Machine-learning estimates for known or invented materials.

At the ML-r2SCAN level, HfPbCa₂O₆ [No. 194] shows an E_f of -2.67 eV per atom.